Machine-learning estimates, not calculations

crystal & theory & remark & work of separation [J/m²] \\
\hline
LaZn (110) [Pm-3m]/MnPd (110) [P4/mmm] junction & ML-predicted r²SCAN+rVV10 & - & 2.66 \\
NbPd3 (001) [I4/mmm]/Ta2O5 (110) [C2/c] junction & ML-predicted r²SCAN+rVV10 & this method failed a lab check: work of separation & 1.93 \\
Ta (110) [Im-3m]/Ba5Sb4 (201) [Cmce] junction & ML-predicted r²SCAN+rVV10 & this method failed a lab check: work of separation & 1.88 \\
MgO (100) [Fm-3m]/K2MgH4 (001) [I4/mmm] junction & ML-predicted r²SCAN+rVV10 & - & 0.42 \\
In (110) [I4/mmm]/BaTe (100) [Fm-3m] junction & ML-predicted r²SCAN+rVV10 & this method failed a lab check: work of separation & 0.48 \\
TiIr3 (111) [Pm-3m]/InSb (100) [F-43m] junction & ML-predicted r²SCAN+rVV10 & this method failed a lab check: work of separation & 2.42 \\
Pm-3m YPd3(100) on I-42m Cu2CdSnS4(001) & ML-predicted r²SCAN+rVV10 & this method failed a lab check: work of separation & 2.01 \\
ZrW2 (110) [Fd-3m]/Ba3SnO (100) [Pm-3m] junction & ML-predicted r²SCAN+rVV10 & - & 2.22 \\
P42/nmc ZrO2(100) on Fm-3m MgS(100) & ML-predicted r²SCAN+rVV10 & - & 0.67 \\
TiN (100) [Fm-3m]/CuFeO2 (01-12) [R-3m] junction & ML-predicted r²SCAN+rVV10 & this method failed a lab check: work of separation & 2.14 \\
Zr3Te (110) [I-4]/NdHg (100) [Pm-3m] junction & ML-predicted r²SCAN+rVV10 & - & 3.01 \\
Cu (111) [Fm-3m]/Ni3S2 (01-12) [R32] junction & ML-predicted r²SCAN+rVV10 & - & 2.37 \\
Fm-3m NbC(100) on Fd-3m LaMg2(111) & ML-predicted r²SCAN+rVV10 & - & 2.08 \\
CoSi2 (110) [Fm-3m]/HfRu (110) [Pm-3m] junction & ML-predicted r²SCAN+rVV10 & - & 4.12 \\
W (100) [Im-3m]/ScGe2 (021) [Cmcm] junction & ML-predicted r²SCAN+rVV10 & - & 4.21 \\
Ta3Al2C (110) [P4_132]/K2S (110) [Fm-3m] junction & ML-predicted r²SCAN+rVV10 & this method failed a lab check: work of separation & 1.11 \\
TiAl3 (101) [I4/mmm]/GeO2 (10-11) [P3_121] junction & ML-predicted r²SCAN+rVV10 & this method failed a lab check: work of separation & 2.93 \\
C2/m CuAl(10-1) on P-3m1 SrMg2Bi2(0001) & ML-predicted r²SCAN+rVV10 & this method failed a lab check: work of separation & 1.52 \\
film of Cu (001) on PbF2 (111) & ML-predicted r²SCAN+rVV10 & this method failed a lab check: a work of adhesion's change between two substrates & 0.73 \\
MgV2O6 (001) [C2/m]/PbBr2 (101) [Pnma] junction & ML-predicted r²SCAN+rVV10 & - & 0.25 \\
Cu15Si4 (110) [I-43d]/Ca3SnO (110) [Pm-3m] junction & ML-predicted r²SCAN+rVV10 & this method failed a lab check: work of separation & 1.89 \\
C2/m TaTe2(20-1) on F-43m ThNiSn(110) & ML-predicted r²SCAN+rVV10 & this method failed a lab check: work of separation & 1.19 \\
AlAsO4 (10-12) [P3_121]/CaO (100) [Fm-3m] junction & ML-predicted r²SCAN+rVV10 & - & 1.58 \\
YPO4 (100) [I4_1/amd]/Cu2CdGeTe4 (110) [I-42m] junction & ML-predicted r²SCAN+rVV10 & - & 0.54 \\
Ti3O (10-10) [P-31c]/SiO2 (001) [P4_12_12] junction & ML-predicted r²SCAN+rVV10 & this method failed a lab check: work of separation & 3.4 \\
TiIr3 (100) [Pm-3m]/CrB4 (101) [Pnnm] junction & ML-predicted r²SCAN+rVV10 & - & 5.29 \\
V3Ge (100) [Pm-3n]/SrS (100) [Fm-3m] junction & ML-predicted r²SCAN+rVV10 & this method failed a lab check: work of separation & 1.01 \\
YRh2 (100) [Fd-3m]/Os (10-11) [P6_3/mmc] junction & ML-predicted r²SCAN+rVV10 & - & 4.57 \\
CoGa (111) [Pm-3m]/Ga2O3 (10-11) [R-3c] junction & ML-predicted r²SCAN+rVV10 & this method failed a lab check: work of separation & 1.96 \\
TbN (100) [Fm-3m]/ZrO2 (001) [P4_2/nmc] junction & ML-predicted r²SCAN+rVV10 & - & 1.72 \\
Pm-3m HoHg(111) on P63mc PbI2(0001) [4H polytype] & ML-predicted r²SCAN+rVV10 & this method failed a lab check: work of separation & 1.39 \\
F-43m SiC(100) on Fm-3m Ar(111) & ML-predicted r²SCAN+rVV10 & - & 0.12 \\